Estimated by a model fitted to DFT

Fm-3m Th(111) on P4/mbm Nb3Si2(110) / ML-predicted r2SCAN+rVV10 / work of separation (WoS): 3.81 J/m^2
tetragonal tetrapalladium sulfide (110) on a tetragonal FeNi(101) substrate / ML-predicted r2SCAN+rVV10 / work of separation (WoS): 3.51 J/m^2
cubic iron rhodium (110) on a cubic titanium nitride (100) substrate / ML-predicted r2SCAN+rVV10 / work of separation (WoS): 2.59 J/m^2
hexagonal tantalum diboride (101̄1) on a hexagonal beryllium(0001) substrate / ML-predicted r2SCAN+rVV10 / work of separation (WoS): 2.64 J/m^2
monoclinic Pd₇Se₂(001) on a cubic ruthenium disulfide (100) substrate / ML-predicted r2SCAN+rVV10 (remark: this method failed a lab check: work of separation) / work of separation (WoS): 1.83 J/m^2
tetragonal Hf₃Ge₂(111) on a hexagonal aluminum nitride (101̄0) substrate / ML-predicted r2SCAN+rVV10 (remark: this method failed a lab check: work of separation) / work of separation (WoS): 2.74 J/m^2
hexagonal titanium silicon carbide (0001) on an orthorhombic K₂PtS₂(011) substrate / ML-predicted r2SCAN+rVV10 (remark: this method failed a lab check: work of separation) / work of separation (WoS): 2.23 J/m^2
cubic vanadium(100) on a hexagonal titanium(0001) substrate / ML-predicted r2SCAN+rVV10 / work of separation (WoS): 4.27 J/m^2
cubic gold(100) on a cubic Nb₃Au(100) substrate / ML-predicted r2SCAN+rVV10 / work of separation (WoS): 3.72 J/m^2
tetragonal MnIr(110) on an orthorhombic sodium magnesium fluoride (101) substrate / ML-predicted r2SCAN+rVV10 (remark: this method failed a lab check: work of separation) / work of separation (WoS): 0.85 J/m^2
cubic yttrium dodecaboride (110) on a hexagonal tungsten carbide (101̄0) substrate / ML-predicted r2SCAN+rVV10 / work of separation (WoS): 4.31 J/m^2
orthorhombic chromium monoboride (111) on a cubic iridium(100) substrate / ML-predicted r2SCAN+rVV10 / work of separation (WoS): 5.44 J/m^2
barium(110) deposited on Ta-terminated tantalum diboride (0001) / ML-predicted r2SCAN+rVV10 (remark: this method has passed no lab check, and failed one on pairs that react) / interfacial cleavage energy: 1.75 J/m^2
cubic silver oxide (100) on a rhombohedral aluminum fluoride (101̄4) substrate / ML-predicted r2SCAN+rVV10 / work of separation (WoS): 0.88 J/m^2
chromium(110) deposited on cuprous oxide (111) / ML-predicted r2SCAN+rVV10 (remark: this method failed a lab check: a work of adhesion's change between two substrates) / interfacial cleavage energy: 3.01 J/m^2
cubic silver(100) on a monoclinic CuNbO₃(110) substrate / ML-predicted r2SCAN+rVV10 (remark: this method failed a lab check: work of separation) / work of separation (WoS): 0.97 J/m^2